Predictions of a model fitted to DFT for materials that may not exist (not calculations)

ML-r2SCAN+rVV10 run on Ca4Cs3P9S (space group Fd-3m) finished: DFT+SOC formation energy = -1.01 eV per atom
ML-r²SCAN run on Y4PC2Sb (space group P-6m2) finished: DFT+SOC formation energy = -0.92 eV per atom
ML-r²SCAN run on AuY4TeS2 (space group P2/m) finished: DFT+SOC formation energy = -1.73 eV per atom
ML-r²SCAN run on LiB18N18 (space group C2/m) finished: DFT+SOC formation energy = -1.32 eV per atom